In2SbP (No. 115), tin substitutional on indium (Sn_In) | ML-HSE06 hybrid DFT (remark: further charges may be stable) | ε(1+/0) − Ev 0.45 eV
PrOBr (P4/nmm), Cl on O's site | ML-r2SCAN+rVV10 with HSE06 band edges (remark: further charges may be stable; 4f levels left out) | ε(1+/0) − Ev 5.21 eV
CsKMg2P2 (cesium potassium magnesium phosphide) (No. 99), phosphorus vacancy defect (Vac_P) | ML-DD-RSH-CAM (remark: further charges may be stable) | ε(1+/0) − Ev 2.25 eV
MgAl2O4 (Fd-3m), Li on Mg's site | ML-r2SCAN with HSE06 band edges (remark: further charges may be stable) | ε(1+/0) − Ev 0.75 eV
AgGaO2 (R-3m), F on O's site | ML-HSE06 hybrid DFT (remark: further charges may be stable) | ε(1+/0) − Ev 1.99 eV
MgP2SiN4 (No. 121), nitrogen vacancy defect (Vac_N) | ML-r2SCAN with HSE06 band edges (remark: further charges may be stable) | ε(1+/0) − Ev 2.11 eV
MgB36N36 (P-3m1), Mg vacancy | ML-HSE06 hybrid DFT (remark: further charges may be stable) | ε(1+/0) − Ev 0.26 eV
C10H19N2O5P (P-1), Al on O's site | ML-r2SCAN with HSE06 band edges (remark: further charges may be stable) | ε(1+/0) − Ev 2.64 eV